Zn-La-Al compound ZnLa4Al (C2/c) / ML-DFT (r2SCAN) / Drude plasma frequency: 2.22 eV
indium aluminum phosphide (InAl3P4) (P-43m), silicon substitutional on phosphorus (SiP) / an ML model of the study of a defect (r²SCAN, against HSE06's band edges) (remark: further charges may be stable) / defect formation energy for a midgap Fermi level, minimized over the allowed atomic chemical potentials: 1.46 eV